Rough figures, taken from calculations and perturbed at random.

With the approximate r2SCAN functional, the top of the highest hop in which the guest moves for migration of the Ga_Si–V_Si pair in SiC (P63mc, #186, 4H, charge state -1, unpaired electrons: 2) works out to about 3.9 eV.
In this work, the top of the highest hop in which the guest moves for migration of the Zr_Ga–V_Ga pair in GaSb (F-43m, #216, zinc-blende, charge state -2) at the approximate r2SCAN level is about 1.69 eV.
Within approximate r2SCAN, the transition level above valence band (-2/-4) for the phosphorus–nitrogen complex (P_Si–N_O) in HfSiO4 (I41/amd, #141) (remark: N_O–P_Si(-4) has rearranged away from the named sites; some electrons of N_O–P_Si(-4) may be the host's own) comes to about 6.07 eV.
System: antimony substituted for arsenic at the interface of Al0.5Ga0.5As grown on GaAs(001) (1.56×10¹⁴ atoms/cm²); functional: approximate HSE06; energy relative to the main interface site (in place of As, in the interior of Al0.5Ga0.5As): about 0.13 eV.
Modelling a Si0.7In0.3O1.85 gate dielectric on 1L-MoS2 (remark: a learned potential made the glass; this method failed its lab check) with approximate r²SCAN with hybrid band edges, one finds that the hole barrier is 3.5 eV.
Within the approximate r2SCAN approximation, the unrelaxed work of separation for the largely disordered V3La/zirconia interface, with 2 O/nm² at the interface (remark: a learned potential made the glass) takes the value 4.0 J/m².
